Surrogate-model predictions for real and hypothetical materials (not first-principles results).

ML-DFT (r2SCAN) run on Sc2Cu2S5 in C2/m finished: bulk modulus K = 70 GPa
ML-DFT (r2SCAN) run on Mn2NiAu2O7 in I4/mmm finished: elastic shear modulus = 56 GPa
ML-DFT (PBEsol) run on Ba2GaTaO6 in P-3m1 finished: bulk modulus K = 146 GPa
ML-DFT (r2SCAN) run on Ba2RhAu in Amm2 finished: ρ(300 K) = 52 uOhm cm
ML-hybrid DFT (HSE06) run on NiSn3Ge8S12 in P1 finished: predicted Eg = 1.23 eV
ML-r²SCAN+rVV10 run on Rb7Tl7Cd7IrPtBr35 in R-3 finished: bulk modulus K = 21.3 GPa
ML-DFT (r2SCAN) run on Cd3Zn5In2O11 in P-1 finished: elastic shear modulus = 36.6 GPa
ML-r²SCAN+rVV10 run on amorphous Si48P23Ti22B7 oxide (remark: a learned potential made the glass) finished: Young's modulus = 60 GPa
ML-r²SCAN+U run on HfTi2O5 in Cmc21, at a temperature of 300 K finished: isotopically pure lattice thermal conductivity = 8.5 W/m·K
ML-DFT (r2SCAN) run on ordered Al2.5In1.5B3CO13 in R-3 finished: average LTC at 300 K excluding isotope scattering, from r2SCAN Boltzmann transport calculations = 9.7 W/m·K
ML-r²SCAN+rVV10 run on Fr4NbNi2PS8 in Fddd finished: elastic shear modulus = 8.1 GPa
ML-r²SCAN with HSE06 band edges run on ordered In0.25Al0.75P in P-43m, Mg_Al, at the defect's most favorable μ limit (remark: further charges may be stable) finished: defect formation energy at mid-gap = 0.49 eV
ML-r²SCAN with hybrid band edges run on 4H-SiC covered by a-Sr2Lu2O5 (remark: a learned potential made the glass; this method failed a lab check) finished: electron tunneling barrier = -0.32 eV
ML-DFT (r2SCAN) run on BeTe(110) with an ErGa3 overlayer finished: interfacial energy = 0.07 J/m^2
an ML model of a learned potential run on glassy La–Si–Al–O (17.1 at.% La, 13.8 at.% Si, 6.3 at.% Al and 62.8 at.% O) finished: ρ = 4.49 g/cc
ML-DFT (r2SCAN) run on LiPd2Ag2 in Pmmm finished: plasma energy = 5.80 eV